Approximate values from a learned model for materials that may not exist (not first-principles results).

At the ML-HSE06 level, N(Se) in Tl2HfSe3 [P2_1/m] (remark: further charges may be stable) shows a (0/-) CTL above the VBM of 0.00 eV.